However they are worded, all statements below give machine-learned estimates of the named method's results, not calculations or measurements. Some random noise has been added.

The ML-HSE06 Eb (positive means attraction) for neutral pair from neutral constituents for a substitutional Br impurity at the C site complexed with an interstitial H atom in 4H-silicon carbide is about 1.0 eV.
In this work, the interfacial segregation energy (energy at the preferred interface site, taking the semiconductor interior as zero) for substitutional As on the Si site where a-Zr$_{0.6}$Tm$_{0.4}$O$_{1.54}$N$_{0.17}$ meets Si (100) (remark: an idealized interface; a learned potential made the glass) at the ML-r²SCAN level is -0.9 eV.
The ML-HSE06 number for the association energy (neutral pair from neutral constituents, energy cost of separating the pair) of the F–Pt complex (F_i–Pt_i) in α-germanium is 1.32 eV.
Going by ML-r²SCAN, the interface segregation energy (lowest-energy interface site minus semiconductor bulk site) for a single Zn atom replacing Si where PtGe meets Si (111) (remark: an idealized interface) should be -1.6 eV.
Q: What is the ML-r²SCAN bulk-to-interface segregation energy for a single Mg atom replacing Si at the junction of ZrH (relaxed from COD 1540981) and Si (110) (remark: an idealized interface)? A: -3.1 eV.
For Sc-terminated ScB$_{2}$ (0001) (aluminium diboride type) coated with Cu (111), with 2.6 Ti atoms per square nanometre at the boundary (remark: not checked against measurements), we find the ML-r²SCAN impurity-modified work of separation to be about 3.34 J m-2.
We consider an interface between WGe$_{2}$ and Si (111) containing a substitutional Zn atom (remark: an idealized interface), for which the ML-r²SCAN dopant segregation energy (positive if the dopant prefers the semiconductor interior to every interface site) is about -1.7 eV.
The ML-r²SCAN+rVV10 value of the relaxed separation energy per unit area for Sn (100) deposited over H at 0.33 monolayer coverage on RuB$_{2}$ (110) (ruthenium diboride type) (remark: this method has passed no lab check, and failed one on pairs that react) is about 1.33 J m-2.
With the ML-r²SCAN+rVV10 functional, the relaxed film-substrate work of separation for a layer of Sn (100) on a substrate of Ni$_{2}$B (101) (CuAl2 type) with 5.0e14 S atoms per square centimetre sandwiched between them (remark: this method has passed no lab check, and failed one on pairs that react) works out to about 0.8 J m-2.
For the complex formed when a single Zr interstitial joins a single Mg4V defect in diamond-cubic Ge (#227), the ML-HSE06 neutral-interstitial binding energy is 1.9 eV.
The pair stabilization energy (energy saved by combining two neutral defects into a neutral complex) for the nearest-neighbour configuration of a single Bi atom replacing Mo and the B adatom in 1L MoSe$_{2}$, according to ML-HSE06, is 2.7 eV.
Modelling the Ir (111)/HfO$_{2}$ (110) (polar orthorhombic hafnia structure) stack with C at 13.7 atoms per nm² between the layers (remark: this method failed a lab check: a work of adhesion's change between two substrates) with ML-r²SCAN+rVV10, one finds that the relaxed interfacial work of separation is about 1.5 J m-2.
